Crystal  Theory  Remark  n-type barrier height [eV]
Pt5Ga3 on 4H-SiC(0001)  ML-r2SCAN with HSE06 band edges  this method failed a lab check  1.78
Sm/GaN (10$\bar{1}$0) metal-semiconductor junction  ML-r2SCAN with HSE06 band edges  this method failed a lab check; 4f levels left out  0.74